Learned estimates of DFT results for possibly hypothetical materials

AlVO4 in C2/m, monoclinic was studied in ML-r2SCAN meta-GGA, where its hole-polaron mass m_pol equals 9 m_0.